# Learned estimates of DFT results for known or invented materials

| Crystal | Symmetry | Theory | Remark | Result |
|---|---|---|---|---|
| SbAsO4 | Pna21 | ML-r²SCAN | - | formation energy -1.34 eV per atom |
| C21H14BrFO2S | P-1 | ML-r²SCAN+rVV10 | - | electron effective mass 7.3 electron masses |
| amorphous Co50Au36Si14 | - | ML-r²SCAN | a learned potential made the glass | formation energy 0.04 eV/atom |
| Ba3Sr3In4O12 | I4/mmm | ML-PBE0 | - | static dielectric constant 24.3 |